{"formula": "BaO (001) (rock salt type) with a Ru (0001) overlayer", "xc": "ML-r²SCAN+rVV10 with HSE06 band edges", "φBn [eV]": 1.5}
{"formula": "PbWO4 (101) (scheelite type) with a Mo (110) overlayer", "xc": "ML-r²SCAN+rVV10 with HSE06 band edges", "φBn [eV]": 1.4}